Estimates, from a fitted model

Columns: ML-estimated bandgap [eV]; ML-estimated melting temperature [K]; ML-estimated bulk modulus [GPa]; ML-estimated formation enthalpy [eV/atom]; ML-estimated static dielectric constant
Cl4Hg3O2Zn: 2.79, 700, 32.2, -0.94, 10
In5CuS6: 1.30, 1100, 51, -0.63, 14
HfTl1.96K0.04MgSe4: 1.42, 1300, 32.9, -1.09, 32
Li0.2Na0.8F: 11.06, 1100, 49.6, -3.02, 5.9
Cs0.96Rb0.04Sb: 0.64, 860, 13.2, -0.51, 11
Mg3La3(Ag3O7)2: 1.24, 1500, 116, -1.89, 18
CdI6Rb4: 4.11, 760, 10.9, -1.48, 5.9
Zn2CdP2: 1.07, 1200, 70, -0.30, 25
As5K2La3Sn2: 0.52, 1500, 38.4, -0.99, 20
Mg2ZnN2: 2.06, 1700, 108, -0.64, 12
Mg0.79Ca0.21Se: 3.90, 1700, 57, -1.67, 15
GaKO4Zn2: 3.73, 1600, 96, -1.98, 9
Bi3In4O10: 2.55, 1500, 125, -1.57, 33
tetragonal ZnIn2Se1.4Te2.6 (I-42m): 1.47, 1200, 34.7, -0.55, 11
Tl0.15Bi2Te0.18Se2.82: 0.47, 960, 42.0, -0.30, 100
Br4Cs6Te: 4.05, 940, 13.6, -1.83, 6.4